Estimates only: a machine-learned model predicted what each named method would give, and no value below is a calculation or measurement. Some random noise has been added.

At the estimated HSE06 level, the defect-pair binding energy for N on the Sb sublattice with Pd at an interstitial site as its nearest neighbour in GaSb (remark: all defects neutral) is 0.7 eV.
What does estimated HSE06 give for the pair binding strength (energy by which the neutral pair lies below its separate neutral constituents) of Hf at a site normally held by Ti adjacent to the Sb-on-O substitution in rutile TiO2? 0.1 eV.
Question: For a defect pair in ZnSe (F-43m) with Ta at an interstitial site next to the Ba-on-Zn substitution, what is the defect-pair binding energy (all species neutral, positive for attraction) in estimated HSE06? Answer: 0.94 eV.
For zinc-blende CdTe containing Bi occupying one Cd site and H on the Te sublattice as nearest neighbours, estimated HSE06 gives the binding energy (energy released when two neutral defects form a neutral pair) as 1.3 eV.
Going by estimated HSE06, the defect-defect binding energy for the nearest-neighbour configuration of an extra Co atom between lattice sites and a single Pd atom replacing La in LaAlO3 (R-3c) (remark: all defects neutral) should be 2.9 eV.
Note on As substituting for Mg directly beside the F interstitial in MgO (Fm-3m): neutral binding energy (referenced to the two isolated neutral defects, positive if pairing is favoured) with estimated HSE06 is 5.3 eV.
If estimated HSE06 is used for a pair of adjacent defects in zinc-blende ZnS comprising one Cl atom in an interstitial position and the Y_Zn substitutional defect, the resulting neutral-pair binding energy is about 3.7 eV.
The estimated HSE06 pairwise binding energy for an extra Al atom between lattice sites adjacent to an interstitial Zn atom in CeO2 (Fm-3m) (remark: all defects neutral) is 0.64 eV.
For a single Mn interstitial next to a single vanadium interstitial in orthorhombic Si2N2O, the pair binding energy (neutral charge states, negative if unbound) expected from estimated HSE06 is about 3.4 eV.
Estimated HSE06 pair dissociation energy (energy needed to split the neutral pair into isolated neutral defects) for Sc2O3 (Ia-3) with S at a site normally held by O sitting right next to the La-on-Sc substitution: 0.78 eV.
For reference, the estimated HSE06 binding energy (drop in energy from two distant neutral defects to one neutral pair) for the nearest-neighbour configuration of Co substituting for Mo and a single Sb atom replacing S in MoS2 (P63/mmc) is 1.11 eV.
Estimated HSE06 puts the complex binding energy (sum of the two neutral formation energies minus that of the neutral pair) for the F-on-O substitution with a single W interstitial as its nearest neighbour in GeO2 (P42/mnm) at about 0.0 eV.
Result for a complex of one P atom in place of a host S atom and Te occupying one S site at nearest-neighbour separation in bulk 2H-WS2, estimated HSE06 level, pair stabilization energy (energy saved by combining two neutral defects into a neutral complex): 0.9 eV.
Result for Ge at a site normally held by Mg immediately neighbouring the Br_O substitutional defect in MgO (remark: all defects neutral), estimated HSE06 level, defect-pair binding energy: 0.2 eV.
Entry for interstitial Li taken up by an empty Ce lattice site in CeO2 (remark: all defects neutral): estimated HSE06 binding energy = about 4.35 eV.
Method: estimated HSE06; property: pairwise binding energy; structure: a single Zn atom replacing Te and the Al_Te substitutional defect in adjacent positions in the monolayer MoTe2 lattice (remark: all defects neutral); value: 0.9 eV.
